formula & space group & functional & reflectance (633 nm) [%] \\
\hline
LaCo3Pd2 & Cmmm & ML-r2SCAN & 58.5 \\